Estimated by a model fitted to DFT

monoclinic HfO2 (P21/c), complex of In at a Hf site and a P atom occupying an O site; ML-HSE06 (remark: shallow levels aren't counted); ε(+6/+4) referenced to the valence band edge 1.26 eV